Surrogate-model predictions

Calculations on P63/mmc CuS(0001) on P-6m2 TaN(11-20) with surrogate r2SCAN+rVV10 yield a work per unit area to separate the interface into two free surfaces of 2.6 J m⁻².
With surrogate r2SCAN+rVV10, we obtain for rhombohedral KPrS2(10-14) with a cubic GaSb(100) overlayer a work per unit area to separate the interface into two free surfaces of 0.6 J m⁻².
With surrogate r2SCAN+rVV10, we obtain for cubic Cu3Au(111) with a cubic Co2MnSi(111) overlayer a work per unit area to separate the interface into two free surfaces of 3.1 J m⁻².
With surrogate r2SCAN+rVV10, we obtain for orthorhombic BaBr2(100) with a tetragonal Nb5Se4(110) overlayer (remark: this method failed a lab check: work of separation) a work per unit area to separate the interface into two free surfaces of 0.4 J m⁻².
With surrogate r2SCAN+rVV10, we obtain for monoclinic ZrO2(11-1) with a cubic MgAg(100) overlayer (remark: this method failed a lab check: work of separation) a work per unit area to separate the interface into two free surfaces of 1.2 J m⁻².
With surrogate r2SCAN+rVV10, we obtain for Pnma IrGe(011) on Im-3m Nb(110) a work per unit area to separate the interface into two free surfaces of 4.1 J m⁻².
With surrogate r2SCAN+rVV10, we obtain for P63mc MoN(11-20) on Fd-3m NdPt2(111) a work per unit area to separate the interface into two free surfaces of 3.8 J m⁻².
With surrogate r2SCAN+rVV10, we obtain for orthorhombic V2MoO8(010) with a hexagonal Re(0001) overlayer (remark: this method failed a lab check: work of separation) a work per unit area to separate the interface into two free surfaces of 2.5 J m⁻².
With surrogate r2SCAN+rVV10, we obtain for trigonal BiPO4(0001) with a fcc Rh(111) overlayer (remark: this method failed a lab check: work of separation) a work per unit area to separate the interface into two free surfaces of 1.1 J m⁻².
With surrogate r2SCAN+rVV10, we obtain for Fm-3m Th(111) on P-6m2 MoP(0001) a work per unit area to separate the interface into two free surfaces of 3.8 J m⁻².
Calculations on trirutile MgSb2O6(001) with a fcc Al(100) overlayer with surrogate r2SCAN+rVV10 (remark: this method failed a lab check: work of separation) yield a work per unit area to separate the interface into two free surfaces of 4.6 J m⁻².
With surrogate r2SCAN+rVV10, we obtain for cubic KCl(110) with a tetragonal NbP(101) overlayer (remark: this method failed a lab check: work of separation) a work per unit area to separate the interface into two free surfaces of 0.5 J m⁻².